Calculated results with some random noise added

We ran approximate HSE06 on N substituting for O and a single Al atom replacing Ti on neighbouring sites in anatase TiO2 and found that its binding energy (positive if they attract) (Al_Ti(-1) + N_O(+5) → Al_Ti–N_O(+4)) is 1.05 eV.